Surrogate-model predictions

With estimated HSE06, we obtain for a complex of a Cu_Zr substitution and copper replacing a zirconium atom in monoclinic ZrO2 an energy lowering upon pairing, Cu_Zr(-3) + Cu_Zr(-3) → Cu_Zr–Cu_Zr(-6) of -1.03 eV.
Calculations on interstitial N beside a S atom occupying an O site in θ-Al2O3 with ML-estimated HSE06 (remark: shallow levels aren't counted) yield a transition level above valence band (0/-1) of 3.17 eV.
With ML-HSE06, we obtain for a single La atom replacing Hf adjacent to Sc occupying one Hf site in HfZrO4 (Pc) (an ordered alloy) (remark: shallow levels aren't counted) a (+2/+1) level measured from the valence band maximum of 0.44 eV.
With ML-HSE06, we obtain for N on O's site next to a vacancy of Hf in monoclinic HfO2 (P21/c) (remark: shallow levels aren't counted) a thermodynamic charge transition level (-2/-3) from the valence band of 3.12 eV.